Estimates for ideal, clean interfaces

ML-r²SCAN+rVV10 gives the Au(001)/TiO2(101) (rutile structure) interface (remark: this method failed a lab check: a work of adhesion's change between two substrates) a work of separation (WoS) of 0.7 J/m².

ML-r²SCAN+rVV10 gives Na(110) [Im-3m] deposited on VRh3(100) [Pm-3m] a work of interfacial separation of 1.5 J/m².

ML-r²SCAN+rVV10 predicts that SrTe(100) [Fm-3m] deposited on NaBr(100) [Fm-3m] has a work of interfacial separation of 0.2 J/m².

ML-r²SCAN+rVV10 predicts that LiRhO2(10-14) [R-3m] deposited on KSmS2(10-14) [R-3m] has a work of interfacial separation of 1 J/m².

ML-r²SCAN+rVV10 predicts that TiSi2(001) [Cmcm] deposited on KI(100) [Fm-3m] (remark: this method failed a lab check: work of separation) has a work of interfacial separation of 0.3 J/m².

ML-r²SCAN+rVV10 gives Cu6Sn5(110) [C2/c] deposited on Ca3VN3(001) [Cmcm] (remark: this method failed a lab check: work of separation) a work of interfacial separation of 1.5 J/m².

ML-r²SCAN+rVV10 gives LaRh(001) [Cmcm] deposited on AlInP2(112) [P-4m2] [zincblende (110)] (remark: this method failed a lab check: work of separation) a work of interfacial separation of 2.1 J/m².

ML-r²SCAN+rVV10 gives Li(110) [Im-3m] deposited on ZrN(100) [Fm-3m] a work of interfacial separation of 1.5 J/m².

ML-r²SCAN+rVV10 gives W2C(010) [Pbcn] deposited on Sr2TiO4(110) [I4/mmm] (remark: this method failed a lab check: work of separation) a work of interfacial separation of 2.2 J/m².

ML-r²SCAN+rVV10 predicts that ZrS3(001) [P21/m] deposited on Cu2SiS3(010) [Cc] has a work of interfacial separation of 0.3 J/m².

ML-r²SCAN+rVV10 gives PtSb(10-10) [P63/mmc] deposited on La2O2Se(0001) [P-3m1] (remark: this method failed a lab check: work of separation) a work of interfacial separation of 0.5 J/m².

ML-r²SCAN+rVV10 predicts that CdTe(110) [F-43m] deposited on SnO(001) [P4/nmm] has a work of interfacial separation of 0.2 J/m².

ML-r²SCAN+rVV10 predicts that Pnma MgB4(001) on P-1 HfZrO4(110) [baddeleyite (110)] has a work of interfacial separation of 1.6 J/m².

ML-r²SCAN+rVV10 predicts that HfTe2(0001) [P-3m1] deposited on PaIr3(100) [Pm-3m] has a work of interfacial separation of 1.4 J/m².

ML-r²SCAN+rVV10 predicts that LiPd(10-11) [P-6m2] deposited on LaPt2(111) [Fd-3m] has a work of interfacial separation of 2.7 J/m².

ML-r²SCAN+rVV10 gives P63/mmc Co(0001) on F-43m GaP(111)B (remark: this method failed a lab check: work of separation) a work of interfacial separation of 2.9 J/m².

ML-r²SCAN+rVV10 predicts that P6/mmm ZrB2(0001) on Fm-3m Li3Sb(100) (remark: this method failed a lab check: work of separation) has a work of interfacial separation of 1.8 J/m².

ML-r²SCAN+rVV10 predicts that NbAs(001) [I41md] deposited on Ti2InN(0001) [P63/mmc] has a work of interfacial separation of 4.4 J/m².

ML-r²SCAN+rVV10 gives Al(100) [Fm-3m] deposited on XeF4(10-2) [P21/c] (remark: this method failed a lab check: work of separation) a work of interfacial separation of 5.3 J/m².

ML-r²SCAN+rVV10 predicts that Ta2C(01-11) [P-3m1] deposited on Mo2C(101) [Pbcn] has a work of interfacial separation of 4.3 J/m².

ML-r²SCAN+rVV10 predicts that ZnGa2O4(110) [Fd-3m] deposited on Ge3N4(10-10) [P31c] has a work of interfacial separation of 2.6 J/m².

ML-r²SCAN+rVV10 gives C2/c SrSiO3(10-1) on P-3m1 Ge2Sb2Te5(0001) a work of interfacial separation of 0.3 J/m².

ML-r²SCAN+rVV10 predicts that CaCN2(11-20) [R-3m] deposited on MoTe2(0001) [P63/mmc] has a work of interfacial separation of 0.4 J/m².

ML-r²SCAN+rVV10 predicts that Pm-3m KMnF3(100) on Pnnm CaCl2(010) has a work of interfacial separation of 0.6 J/m².